Tb2FeC4 (space group Ibam) was studied in ML-r²SCAN, where its resistivity–mean free path product along the worst axis equals 514 ×10⁻¹⁶ Ω m².

Pd2Cu3Te2 (space group P212121) was studied in ML-r²SCAN, where its resistivity–mean free path product along the worst axis equals 58 ×10⁻¹⁶ Ω m².

Within ML-r²SCAN, PdCu2Pt2 (space group R-3m) is found to have a resistivity–mean free path product along the worst axis of 16.7 ×10⁻¹⁶ Ω m².

Zr4NiPt (space group I422) was studied in ML-r²SCAN, where its resistivity–mean free path product along the worst axis equals 18.4 ×10⁻¹⁶ Ω m².

ScMnFe2 (space group P4/mmm) was studied in ML-r²SCAN, where its resistivity–mean free path product along the worst axis equals 13.3 ×10⁻¹⁶ Ω m².

V5WCo2 (space group I4/mmm) was studied in ML-r²SCAN, where its resistivity–mean free path product along the worst axis equals 13.1 ×10⁻¹⁶ Ω m².

Within ML-r²SCAN+rVV10, Y5Cu2S2 (space group Cmmm) is found to have a resistivity–mean free path product along the worst axis of 48.4 ×10⁻¹⁶ Ω m².

Within ML-r²SCAN, La2Pd4Ge3Ni (space group P-4m2) is found to have a resistivity–mean free path product along the worst axis of 35.0 ×10⁻¹⁶ Ω m².

Within ML-r²SCAN, Ca2Au3InAl4 (space group P-4m2) is found to have a resistivity–mean free path product along the worst axis of 21.5 ×10⁻¹⁶ Ω m².

Within ML-r²SCAN, Ti4ThN3 (space group P63/mmc) is found to have a resistivity–mean free path product along the worst axis of 22.6 ×10⁻¹⁶ Ω m².

CoBi8Pd2RuAu2 (space group C2) was studied in ML-r²SCAN, where its resistivity–mean free path product along the worst axis equals 30.8 ×10⁻¹⁶ Ω m².

Within ML-r²SCAN, FeCu5IrRh7 (space group Pc) is found to have a resistivity–mean free path product along the worst axis of 22.1 ×10⁻¹⁶ Ω m².

Mg5In2Bi2 (space group I4/mcm) was studied in ML-r²SCAN+rVV10, where its resistivity–mean free path product along the worst axis equals 26.2 ×10⁻¹⁶ Ω m².

Hf6Ni2P (space group P6/mmm) was studied in ML-r²SCAN, where its resistivity–mean free path product along the worst axis equals 24.6 ×10⁻¹⁶ Ω m².

LaRuAuP (space group P4/nmm) was studied in ML-r²SCAN, where its resistivity–mean free path product along the worst axis equals 27.4 ×10⁻¹⁶ Ω m².

Within ML-r²SCAN, Ca2La2YZr8Al2Zn4 (space group P3m1) is found to have a resistivity–mean free path product along the worst axis of 73 ×10⁻¹⁶ Ω m².

Within ML-r²SCAN+rVV10, AuIn2Se (space group Cmc21) is found to have a resistivity–mean free path product along the worst axis of 210 ×10⁻¹⁶ Ω m².

Within ML-r²SCAN, Sc2CrSi4W3C4 (space group I4/m) is found to have a resistivity–mean free path product along the worst axis of 44.3 ×10⁻¹⁶ Ω m².

Within ML-r²SCAN, ZnGa6Bi4Pd4Rh (space group Cmmm) is found to have a resistivity–mean free path product along the worst axis of 22.5 ×10⁻¹⁶ Ω m².

Ga2IrPdAu10 (space group Cmcm) was studied in ML-r²SCAN, where its resistivity–mean free path product along the worst axis equals 19.7 ×10⁻¹⁶ Ω m².

TiCrGe4 (space group C2/m) was studied in ML-r²SCAN, where its resistivity–mean free path product along the worst axis equals 24.3 ×10⁻¹⁶ Ω m².

Nb3VC (space group Cmcm) was studied in ML-r²SCAN, where its resistivity–mean free path product along the worst axis equals 22.4 ×10⁻¹⁶ Ω m².

Sc4AuFeZn2 (space group R-3m) was studied in ML-r²SCAN, where its resistivity–mean free path product along the worst axis equals 16.6 ×10⁻¹⁶ Ω m².

AuSbTe (space group Pmm2) was studied in ML-r²SCAN+rVV10, where its resistivity–mean free path product along the worst axis equals 34.5 ×10⁻¹⁶ Ω m².